Surrogate-model predictions

When orthorhombic CsO (011)/hexagonal AlN (11-20) is calculated with ML-estimated r2SCAN+rVV10, the work of separation (WoS) is 0.36 J m-2. When body-centered cubic Nb (110)/orthorhombic GdScO3 (001) is calculated with ML-estimated r2SCAN+rVV10 (remark: this method failed a lab check: work of separation), the work of separation (WoS) is 2.45 J m-2. When WC-type ZrTe (10-10)/hexagonal MoC (11-20) is calculated with ML-estimated r2SCAN+rVV10, the work of separation (WoS) is 1.25 J m-2. We ran ML-estimated r2SCAN+rVV10 on orthorhombic Ti6Ge5 (011)/tetragonal Ta2Ni (101) and found that its work of separation (WoS) is 4.08 J m-2. We ran ML-estimated r2SCAN+rVV10 on cubic HfW2 (110)/rhombohedral perovskite LaCuO3 (10-14) and found that its work of separation (WoS) is 5.8 J m-2. When tetragonal SnO (001)/trigonal Ag2BaS2 (0001) is calculated with ML-estimated r2SCAN+rVV10, the work of separation (WoS) is 0.73 J m-2. We ran ML-estimated r2SCAN+rVV10 on orthorhombic YSi (010)/cubic MgPd (111) and found that its work of separation (WoS) is 2.72 J m-2. We ran ML-estimated r2SCAN+rVV10 on Fm-3m HfB12(111) on Fd-3m LuIr2(111) and found that its work of separation (WoS) is 6.03 J m-2. When hexagonal Y5Ge3 (10-10)/hexagonal Cd (0001) is calculated with ML-estimated r2SCAN+rVV10, the work of separation (WoS) is 1.9 J m-2. When I4/mmm MoSi2(001) on P6422 TaSi2(10-10) is calculated with ML-estimated r2SCAN+rVV10, the work of separation (WoS) is 3.31 J m-2. When cubic MgAg (110)/rhombohedral Bi (01-12) is calculated with ML-estimated r2SCAN+rVV10, the work of separation (WoS) is 1.21 J m-2. We ran ML-estimated r2SCAN+rVV10 on cubic FeNi3 (110)/rhombohedral Ga2O3 (01-12) (remark: this method failed a lab check: work of separation) and found that its work of separation (WoS) is 2.16 J m-2. When cubic LiZn (110)/delafossite PtCoO2 (0001) is calculated with ML-estimated r2SCAN+rVV10, the work of separation (WoS) is 4.74 J m-2. We ran ML-estimated r2SCAN+rVV10 on ε-Cu15Si4 (110)/half-Heusler YPtSb (110) (remark: this method failed a lab check: work of separation) and found that its work of separation (WoS) is 2.39 J m-2. We ran ML-estimated r2SCAN+rVV10 on P4/mmm Ba2Nb5O9(001) on P42/mnm TaO2(110) and found that its work of separation (WoS) is 1.57 J m-2. We ran ML-estimated r2SCAN+rVV10 on rhombohedral RbHoS2 (0001)/trigonal CaO2H2 (0001) and found that its work of separation (WoS) is 0.2 J m-2. We ran ML-estimated r2SCAN+rVV10 on hexagonal Pt2Si3 (0001)/cubic V3Ge (111) and found that its work of separation (WoS) is 4.47 J m-2. When Al (001)/TiSi (110) is calculated with ML-estimated r2SCAN+rVV10 (remark: this method has passed no lab check, and failed one on pairs that react), the interfacial cleavage energy is 2.21 J m-2. When α-Ti3AlC2 (0001)/cubic antiperovskite K3OI (100) is calculated with ML-estimated r2SCAN+rVV10 (remark: this method failed a lab check: work of separation), the work of separation (WoS) is 2.32 J m-2. We ran ML-estimated r2SCAN+rVV10 on Ag (001)/Mo2B (101) (remark: this method has passed no lab check, and failed one on pairs that react) and found that its interfacial cleavage energy is 2.81 J m-2. When B2 NdCd (110)/cubic TiN (100) is calculated with ML-estimated r2SCAN+rVV10, the work of separation (WoS) is 1.51 J m-2. We ran ML-estimated r2SCAN+rVV10 on hexagonal NbB2 (11-20)/D0a Cu3Al (001) and found that its work of separation (WoS) is 2.95 J m-2. We ran ML-estimated r2SCAN+rVV10 on tetragonal Ni3P (110)/B3 AlSb (110) (remark: this method failed a lab check: work of separation) and found that its work of separation (WoS) is 1.66 J m-2. We ran ML-estimated r2SCAN+rVV10 on rutile-type IrO2 (100)/rhombohedral NaHoS2 (10-14) (remark: this method failed a lab check: work of separation) and found that its work of separation (WoS) is 1.21 J m-2. When α-V3S (100)/tetragonal MnPd (001) is calculated with ML-estimated r2SCAN+rVV10, the work of separation (WoS) is 3.78 J m-2. When R-3m HgIn(01-12) on R-3 ZnSnF6(01-12) is calculated with ML-estimated r2SCAN+rVV10 (remark: this method failed a lab check: work of separation), the work of separation (WoS) is 0.53 J m-2. When P4/mmm MnPt(001) on I4/mcm Co2B(101) is calculated with ML-estimated r2SCAN+rVV10, the work of separation (WoS) is 4.01 J m-2. We ran ML-estimated r2SCAN+rVV10 on P63/mcm Sc5Ge3(10-10) on Pna21 ZnCl2(100) (remark: this method failed a lab check: work of separation) and found that its work of separation (WoS) is 2.28 J m-2. When R-3m PtTe(0001) on Pmn21 AgCd2GaS4(100) is calculated with ML-estimated r2SCAN+rVV10 (remark: this method failed a lab check: work of separation), the work of separation (WoS) is 0.38 J m-2. When Immm Nb3B4(001) on C2/c Y2GeO5(20-1) is calculated with ML-estimated r2SCAN+rVV10 (remark: this method failed a lab check: work of separation), the work of separation (WoS) is 2.27 J m-2. We ran ML-estimated r2SCAN+rVV10 on cubic RuAl (110)/rhombohedral double perovskite Ba2BiSbO6 (11-20) (remark: this method failed a lab check: work of separation) and found that its work of separation (WoS) is 2.38 J m-2. We ran ML-estimated r2SCAN+rVV10 on cubic ZrO2 (111)/zircon-type CaCrO4 (100) and found that its work of separation (WoS) is 0.95 J m-2.